formula	space group	system	functional	remark	result
Ca₃SiO	Imma	interstitial H atom, growth conditions most conducive to defect formation	ML-r2SCAN with HSE06 band edges	further charges may be stable	energy of defect formation with the Fermi level at the gap centre 1.07 eV
Mg₂SiO₄ (magnesium orthosilicate)	Pnma	substitutional Er impurity at the Mg site	ML-r2SCAN with HSE06 band edges	further charges may be stable; 4f levels left out	(+1/0) charge transition level above the VBM 6.36 eV
CaNi₅Zn₇	Imm2	-	ML-r²SCAN	-	plasma energy 4.20 eV
Pd(111)/CaTiO₃(001) interface	-	-	ML-r2SCAN+rVV10 with HSE06 band edges	-	electron Schottky barrier 0.75 eV